Estimates, from a fitted model

ML-estimated band gap [eV]
LaHf3N5 | 1.72
Eu6Cd3In4Si3P14 | 1.12
AgNdGeS4 | 2.61
CrBi(SeO3)3 | 2.73
BeCu2GeSe4 | 1.62
Zn0.3Cd2.7As2 | 0.28
Fe4TeO9 | 2.13
CsGe3SbTe8 | 0.80
TlAlTe2 | 1.27
MgSiB14 | 2.43
La2Cu2Se2O3 | 1.58
monoclinic TlSbP2S6 (P21) | 2.35
Ba3Sm0.03Yb0.97B3O9 | 3.81
Cmcm KCuPSe3 | 1.90
Mg0.39Ni0.61O | 4.08
BaSnHgGeS5 | 2.50